Estimates for ideal, clean interfaces

At the ML-predicted r2SCAN+rVV10 level, a film of hexagonal Be(0001) on orthorhombic Cu₃Ge(001) shows a separation work of 2.4 J m-2. According to ML-predicted r2SCAN+rVV10, a film of cubic TiC(100) on orthorhombic TiSi(110) has a separation work of 2.2 J m-2. According to ML-predicted r2SCAN+rVV10, Pm-3n V3Si(110) on Cmcm Pd3S(110) has a separation work of 5.1 J m-2. According to ML-predicted r2SCAN+rVV10, a film of fcc Al(110) on trigonal Rb₂PtC₂(101̄0) (remark: this method failed a lab check: work of separation) has a separation work of 0.3 J m-2. According to ML-predicted r2SCAN+rVV10, a film of rutile RuO₂(100) on rhombohedral KDyS₂(101̄4) (remark: this method failed a lab check: work of separation) has a separation work of 1 J m-2. At the ML-predicted r2SCAN+rVV10 level, a film of body-centered tetragonal In(101) on cubic NiMnSb(110) shows a separation work of 1.5 J m-2. At the ML-predicted r2SCAN+rVV10 level, a film of cubic Cu₃NbS₄(110) on orthorhombic ZnSiN₂(010) shows a separation work of 0.9 J m-2. At the ML-predicted r2SCAN+rVV10 level, P3121 IrGe4(10-11) on I4/mmm Pt2Si(100) shows a separation work of 2.3 J m-2. At the ML-predicted r2SCAN+rVV10 level, a film of bcc Na(111) on cubic LaZn(110) shows a separation work of 0.7 J m-2. At the ML-predicted r2SCAN+rVV10 level, a film of body-centered tetragonal In(101) on β′-NbRu(101) shows a separation work of 2.8 J m-2. According to ML-predicted r2SCAN+rVV10, a film of C49 ZrSi₂(010) on tetragonal SnO₂(100) (remark: this method failed a lab check: work of separation) has a separation work of 3.6 J m-2. According to ML-predicted r2SCAN+rVV10, a film of zinc-blende AlSb(111)B on trigonal BaMg₂Bi₂(0001) has a separation work of 1 J m-2. According to ML-predicted r2SCAN+rVV10, a film of marcasite-type NiSb₂(110) on hexagonal AlB₂(101̄1) has a separation work of 2 J m-2. According to ML-predicted r2SCAN+rVV10, a film of rutile IrO₂(100) on tetragonal Ba₂HfS₄(110) (remark: this method failed a lab check: work of separation) has a separation work of 1.6 J m-2. According to ML-predicted r2SCAN+rVV10, a film of orthorhombic Na₂PtO₂(011) on rhombohedral Ca₂Pt₃O₈(0001) has a separation work of 1.5 J m-2. At the ML-predicted r2SCAN+rVV10 level, Cmcm Fe3Al2Si4(001) on Pnma CuSbS2(001) (remark: this method failed a lab check: work of separation) shows a separation work of 1.9 J m-2.